1. Zr–Co–Al–Ni metallic glass (47 at.% Zr, 22 at.% Co, 16 at.% Al and 15 at.% Ni): ML-r2SCAN (remark: a learned potential made the glass) material density 6.77 g/cm^3
2. a-Nb0.43Al0.3Hf0.22Sc0.05Ox: ML-r2SCAN+rVV10 (remark: a learned potential made the glass) material density 5.28 g/cm^3
3. amorphous Y27Sb9Se25Te39: ML-r2SCAN+rVV10 (remark: a learned potential made the glass) material density 5.43 g/cm^3
4. a-As–Te–Se (56 at.% As, 29 at.% Te and 15 at.% Se): ML-r2SCAN+rVV10 (remark: a learned potential made the glass) material density 5.03 g/cm^3
5. a-InSiMgOx (In:Si:Mg = 80:16:4): ML-r2SCAN+rVV10 (remark: a learned potential made the glass) material density 6.10 g/cm^3
6. a-Ge–As–Se (11 at.% Ge, 50 at.% As and 39 at.% Se): ML-r2SCAN+rVV10 (remark: a learned potential made the glass) material density 4.49 g/cm^3
7. amorphous Ti81Si11C8: ML-r2SCAN (remark: a learned potential made the glass) material density 4.50 g/cm^3
8. amorphous silicon yttrium aluminum oxynitride (Si0.65Y0.27Al0.08O0.73N0.73): ML-r2SCAN+rVV10 (remark: a learned potential made the glass) material density 3.61 g/cm^3
9. a-SiYBOx (Si:Y:B = 78:15:7): ML-r2SCAN+rVV10 (remark: a learned potential made the glass) material density 2.67 g/cm^3
10. amorphous hafnium lanthanum aluminum oxynitride (Hf0.68La0.2Al0.12O1.577N0.175): ML-r2SCAN+rVV10 (remark: a learned potential made the glass) material density 8.24 g/cm^3
11. a-Ga–Ge–Te (10 at.% Ga, 21 at.% Ge and 69 at.% Te): ML-r2SCAN+rVV10 (remark: a learned potential made the glass) material density 5.40 g/cm^3
12. amorphous aluminum silicon zirconium oxynitride (Al0.56Si0.4Zr0.04O0.933N0.525): ML-r2SCAN+rVV10 (remark: a learned potential made the glass) material density 3.10 g/cm^3
13. amorphous Nb21Se58Te21: ML-r2SCAN+rVV10 (remark: a learned potential made the glass) material density 4.92 g/cm^3
14. amorphous Bi86Ca14 oxynitride with 44% N: ML-r2SCAN+rVV10 (remark: a learned potential made the glass) material density 7.40 g/cm^3
15. a-Zr0.65Al0.25Sc0.1Ox: ML-r2SCAN+rVV10 (remark: a learned potential made the glass) material density 4.89 g/cm^3
16. amorphous As31S31Se38: ML-r2SCAN+rVV10 (remark: a learned potential made the glass) material density 3.72 g/cm^3
17. a-Te0.63La0.28Pb0.09Ox: ML-r2SCAN+rVV10 (remark: a learned potential made the glass) material density 5.82 g/cm^3
18. a-SiPWOx (Si:P:W = 83:13:4): ML-r2SCAN+rVV10 (remark: a learned potential made the glass) material density 2.44 g/cm^3
19. amorphous indium silicon oxynitride (In0.58Si0.42O0.684N0.684): ML-r2SCAN+rVV10 (remark: a learned potential made the glass) material density 5.33 g/cm^3
20. a-Ge–Te–S (55 at.% Ge, 28 at.% Te and 17 at.% S): ML-r2SCAN+rVV10 (remark: a learned potential made the glass) material density 4.95 g/cm^3
21. a-Ca0.75Ge0.13Zr0.12Ox: ML-r2SCAN+rVV10 (remark: a learned potential made the glass) material density 3.52 g/cm^3
22. amorphous Si75La15Ca10 oxide: ML-r2SCAN+rVV10 (remark: a learned potential made the glass) material density 3.09 g/cm^3
23. amorphous In71K22Co4Si3 oxide: ML-r2SCAN+rVV10 (remark: a learned potential made the glass) material density 5.85 g/cm^3
24. a-Zn0.67Ti0.33Ox: ML-r2SCAN+rVV10 (remark: a learned potential made the glass) material density 5.00 g/cm^3
25. amorphous As22Ge10Se50Te18: ML-r2SCAN+rVV10 (remark: a learned potential made the glass) material density 4.60 g/cm^3
26. a-SiHfScOx (Si:Hf:Sc = 76:22:2): ML-r2SCAN+rVV10 (remark: a learned potential made the glass) material density 3.55 g/cm^3
27. a-LaSiOx (La:Si = 94:6): ML-r2SCAN+rVV10 (remark: a learned potential made the glass) material density 6.09 g/cm^3
28. a-Si0.43Al0.25B0.2P0.12Ox: ML-r2SCAN+rVV10 (remark: a learned potential made the glass) material density 2.26 g/cm^3
29. a-Ge–Se–S (15 at.% Ge, 26 at.% Se and 59 at.% S): ML-r2SCAN+rVV10 (remark: a learned potential made the glass) material density 2.91 g/cm^3
30. Mn–Co–B metallic glass (62 at.% Mn, 25 at.% Co and 13 at.% B): ML-r2SCAN (remark: a learned potential made the glass) material density 6.70 g/cm^3
31. amorphous zirconium titanium oxide (Ti/(Zr+Ti) = 0.04): ML-r2SCAN+rVV10 (remark: a learned potential made the glass) material density 5.47 g/cm^3
32. a-Si–Te–Se (27 at.% Si, 46 at.% Te and 27 at.% Se): ML-r2SCAN+rVV10 (remark: a learned potential made the glass) material density 4.17 g/cm^3